# Predictions of a model fitted to DFT for known or invented materials

Ni7Zn (Fm-3m) by ML-r²SCAN => Debye temperature 481 K
C2Ti6Zn3 (I4/mmm) by ML-r²SCAN => Debye temperature 531 K
Ag9Li3MnSe2Te2 (P-3m1) by ML-r²SCAN => Debye temperature 187 K
BaHf3Ir2 (P4/mmm) by ML-r²SCAN => Debye temperature 209 K
lanthanum(III) molybdate (La2Mo3O12) (P-1) by ML-r²SCAN => Debye temperature 313 K
Sc3PdAu2Ti3 (Amm2) by ML-r²SCAN => Debye temperature 300 K
NaNbO6Sr3 (R-3c) by ML-r²SCAN => Debye temperature 466 K
TiTaCu (P-3m1) by ML-r²SCAN => Debye temperature 320 K